## cubic zinc titanium oxide (Zn2TiO4) (No. 227)
ML-r²SCAN+U results
Debye temperature from the mean phonon frequency: 661 K

## tetragonal Zr3Ca intermetallic (No. 123)
ML-r2SCAN results
cohesive energy: 4.64 eV per atom

## hexagonal CuPd intermetallic (No. 194)
ML-r2SCAN results
interband part of Im ε(ω) at a photon energy of 1.5 eV: 23.9

## monoclinic barium aluminum germanide (Ba3Al4Ge2) (No. 12)
ML-r2SCAN results
solar energy absorption of an opaque layer: 58.4 %